Machine-learning estimates, not calculations

When diffusion of interstitial Mg in zirconia (space group P21/c) (monoclinic, q=0) is calculated with ML-estimated DFT (r2SCAN), the migration barrier is 2.25 eV.

We ran ML-predicted DFT (r2SCAN) on migration of the B_Ru–Va_Ru pair in ruthenium (space group P63/mmc) (hcp) and found that its migration barrier is 1.56 eV.

We ran estimated DFT (r2SCAN) on diffusion of interstitial H in lanthanum aluminate (space group R-3c) (rhombohedral, q=+1) and found that its migration barrier is 0.5 eV.

We ran surrogate hybrid DFT (HSE06) on C migration by the vacancy mechanism in HfO2 (space group P21/c) (monoclinic, on O's site, paired with a vacancy of O, charge -2) and found that its migration barrier is 3.21 eV.